Estimates, from a fitted model

For each compound: ML-estimated band gap [eV]; ML-estimated Debye temperature [K]; ML-estimated thermal conductivity κ [W/(m K)]; ML-estimated static relative permittivity; ML-estimated polycrystalline bulk modulus [gigapascals]
Fe3AsS4Br is 1.51 280 2.0 12 38.0
Al0.279Ga0.651O is 4.23 465 9 7.4 114
monoclinic AgYS$_2$ (P2$_1$/c) is 2.44 258 1.1 15 63
Pb$_2$Hf$_2$Eu$_6$S$_{15}$ is 1.22 240 1.0 24 62
Fe0.2Cr0.8AsSe3 is 0.82 215 1.6 18 34.7
PbO$_{0.35}$Te$_{0.15}$Se$_{0.35}$S$_{0.15}$ is 0.65 165 0.56 100 44.9
ScSmSe$_3$ is 1.18 255 1.2 21 69
GaAs$_{0.4}$Sb$_{0.6}$ is 0.72 295 11 15 65
Ga1.5Sb0.5Te0.3 is 0.61 225 11 18 48.1
GaBW$_{0.7}$Te$_{0.3}$O$_6$ is 3.63 424 3.9 11 92
AgCu$_2$SbSe$_4$ is 0.45 208 1.1 14 58
CrGeSe3 is 0.99 233 2.8 12 41.0
Fe$_2$MgBa$_2$O$_6$ is 2.38 388 3.3 15 104
KSc3Cr2O8(OH)6 (R-3m) is 2.81 410 2.7 9 47.0
BiH$_4$O$_2$Cl$_3$ is 3.84 195 0.76 12 19.3
Ba$_3$Sn$_{1.2}$Bi$_{1.8}$Se$_8$ is 1.09 186 0.43 34 39.3